Values estimated by a neural network for materials that may not exist.

formula & symmetry & case & method & remark & transition level above valence band (0/-1) [eV] \\
\hline
KMg$_{3}$NbF$_{12}$ & Pbcm & selenium incorporated on the fluorine sublattice & ML-r²SCAN with HSE06 band edges & further charges may be stable & 4.77 \\
ordered ZnSe$_{0.75}$S$_{0.25}$ & P$\bar{4}$3m & sulfur on the zinc site & ML-DD-RSH-CAM & further charges may be stable & 2.05 \\
AgIn$_{2}$AsS$_{2}$ & I$\bar{4}$m2 & magnesium incorporated on the indium sublattice & ML-r²SCAN+rVV10 with HSE06 band edges & further charges may be stable & 0.06 \\
ordered Ga$_{0.75}$Al$_{0.25}$Sb & I$\bar{4}$2m & aluminum on the antimony site & ML-DD-RSH-CAM & further charges may be stable & 0.15 \\
SnO$_{2}$ & Pbcn & carbon incorporated on the oxygen sublattice & ML-DD-RSH-CAM & further charges may be stable & 4.06 \\
hexagonal barium nickelate (BaNiO₃) & P6₃/mmc & Hᵢ & ML-r²SCAN with HSE06 band edges & further charges may be stable & 2.85 \\
MgZn3S4 & I-42m & Li on Zn's site & ML-r²SCAN with HSE06 band edges & further charges may be stable & 0.49 \\
ZnSnP$_{2}$ & I$\bar{4}$2d & phosphorus interstitial & ML-r²SCAN with HSE06 band edges & further charges may be stable & 1.17 \\